{"formula": "(210)-oriented MgNb2O6 surface", "sg": "P42/mnm", "xc": "ML-r2SCAN+U", "valence band maximum below the vacuum level [eV]": 7.58}
{"formula": "Zn2PdO3", "sg": "Immm", "case": "(001) surface", "xc": "ML-r²SCAN", "valence band maximum below the vacuum level [eV]": 4.60}
{"formula": "(100)-oriented Ba2La2O5 surface", "sg": "Pbam", "xc": "ML-r²SCAN", "valence band maximum below the vacuum level [eV]": 3.77}
{"formula": "(130)-oriented TlLi3Lu2O5 surface", "sg": "Cmcm", "xc": "ML-r²SCAN", "valence band maximum below the vacuum level [eV]": 4.13}
{"formula": "(01-12)-oriented SrAg2MnNb2O8 surface", "sg": "P-3", "xc": "ML-r2SCAN+U", "valence band maximum below the vacuum level [eV]": 5.43}
{"formula": "(130)-oriented Ra5Bi2S2 surface", "sg": "Cmc21", "xc": "ML-r2SCAN+rVV10", "valence band maximum below the vacuum level [eV]": 2.92}
{"formula": "(112)-oriented Tl2GaBiP2O9 surface", "sg": "Pnma", "xc": "ML-r²SCAN", "valence band maximum below the vacuum level [eV]": 6.33}
{"formula": "(10-10)-oriented Bi3AsS8 surface", "sg": "P321", "xc": "ML-r2SCAN+U+rVV10", "valence band maximum below the vacuum level [eV]": 5.70}
{"formula": "(100)-oriented TaSeO4 surface", "sg": "I41md", "xc": "ML-r2SCAN+U", "valence band maximum below the vacuum level [eV]": 6.79}
{"formula": "(001)-oriented AgCo(CO3)2 surface", "sg": "Pc", "xc": "ML-r2SCAN+rVV10", "valence band maximum below the vacuum level [eV]": 6.18}
{"formula": "(121)-oriented Fr5V2Nb3O10F10 surface", "sg": "I4/m", "xc": "ML-r²SCAN", "valence band maximum below the vacuum level [eV]": 5.88}
{"formula": "(010)-oriented CrAsO3 surface", "sg": "Pna21", "xc": "ML-r²SCAN", "valence band maximum below the vacuum level [eV]": 5.56}
{"formula": "(10-1)-oriented Y4Tl2O9 surface", "sg": "P21/c", "xc": "ML-r²SCAN", "valence band maximum below the vacuum level [eV]": 5.73}
{"formula": "(001)-oriented AgSbS2 surface", "sg": "Pnma", "xc": "ML-r2SCAN+rVV10", "valence band maximum below the vacuum level [eV]": 5.55}
{"formula": "(0001)-oriented BaMg2(VO4)2 surface", "sg": "P-3", "xc": "ML-r²SCAN", "valence band maximum below the vacuum level [eV]": 5.81}
{"formula": "(011)-oriented Cs2CoVSe4 surface", "sg": "Fddd", "xc": "ML-r2SCAN+rVV10", "valence band maximum below the vacuum level [eV]": 3.62}